Machine-learning estimates, not calculations

| compound | space group | case | method | remark | result |
|---|---|---|---|---|---|
| InGaZnO4 | P2/m | Ca on Ga's site next to Hf on In's site, an ordered alloy | surrogate HSE06 | shallow levels aren't counted | transition level above valence band (+1/0) 0.28 eV |
| diamond cubic elemental silicon | - | H–vacancy pair (V(Si)–H(Si)) | ML-estimated HSE06 | shallow levels aren't counted | transition level above valence band (0/-1) 0.53 eV |